Rough figures, taken from calculations and perturbed at random

corundum (Al2O3), complex formed by substitutional carbon on the aluminum site and an aluminum vacancy (CAl–VAl)
functional: approximate hybrid DFT (HSE06)
E(0/-) - E_VBM: 1.56 eV

zinc-blende InP [F-43m], Be on In's site next to a vacancy of In
functional: approximate hybrid DFT (HSE06)
remark: Be_In–v_In(0) can rearrange into a lower defect; the host may rearrange around Be_In–v_In(0); Be_In–v_In can rearrange into a lower defect
E(0/3-) - E_VBM: 1.15 eV

Se1 Zn1, selenium–zinc divacancy (VSe–VZn)
functional: approximate hybrid DFT (HSE06)
E(0/2-) - E_VBM: 1.87 eV

low quartz (SiO2), complex formed by substitutional gallium on the silicon site and substitutional phosphorus on the silicon site (GaSi–PSi)
functional: approximate hybrid DFT (HSE06)
remark: the host may rearrange around Ga_Si–P_Si(-2)
E(0/2-) - E_VBM: 6.3 eV

diamond (C), complex formed by substitutional magnesium and substitutional silicon (MgC–SiC)
functional: approximate hybrid DFT (HSE06)
E(+/0) - E_VBM: 0.52 eV

beta-Si3N4 [P6_3/m], silicon vacancy (VSi)
functional: approximate hybrid DFT (HSE06)
remark: v_Si(-4) may not be converged; v_Si can rearrange into a lower defect
E(3-/4-) - E_VBM: 3.62 eV

diamond cubic Si [Fd-3m], Se on Si's site next to Zn on Si's site
functional: approximate hybrid DFT (HSE06)
E(+/0) - E_VBM: -0.04 eV

Ga1 N1, complex formed by substitutional beryllium on the gallium site and a gallium vacancy (BeGa–VGa)
functional: approximate hybrid DFT (HSE06)
remark: Be_Ga–v_Ga can rearrange into a lower defect
E(2-/3-) - E_VBM: 1.91 eV

monoclinic HfO2 [P21/c], Ba on Hf's site next to Sc on Hf's site
functional: approximate hybrid DFT (HSE06)
remark: the host may rearrange around Ba_Hf–Sc_Hf(-1)
E(-/3-) - E_VBM: 2.26 eV

Ca1 F2 [Fm-3m], complex formed by substitutional yttrium on the calcium site and a fluorine interstitial (Y_Ca–F_i)
functional: approximate hybrid DFT (HSE06)
remark: the host may rearrange around Y_Ca–F_i(-1); the host may rearrange around Y_Ca–F_i(-2)
E(-/2-) - E_VBM: 9.27 eV

monoclinic ZrO2, substitutional magnesium on the zirconium site (MgZr)
functional: approximate hybrid DFT (HSE06)
remark: the host may rearrange around Mg_Zr(+2); the host may rearrange around Mg_Zr(+1)
E(2+/+) - E_VBM: 0.51 eV

HfZrO4 [Pc], N on O's site next to Y on Zr's site, an ordered alloy
functional: approximate hybrid DFT (HSE06)
E(3+/2+) - E_VBM: 1.12 eV

rhombohedral LaAlO3 [R-3c], Hf on Al's site next to Sr on La's site
functional: approximate hybrid DFT (HSE06)
E(2+/+) - E_VBM: -0.32 eV

4H-SiC [P6_3mc], complex formed by substitutional chlorine on the carbon site and an interstitial hydrogen atom (Cl_C–H_i)
functional: approximate hybrid DFT (HSE06)
E(0/-) - E_VBM: 3.2 eV

Al1 N1, complex formed by substitutional boron on the aluminum site and a nitrogen interstitial (B_Al–N_i)
functional: approximate hybrid DFT (HSE06)
E(0/-) - E_VBM: 2.75 eV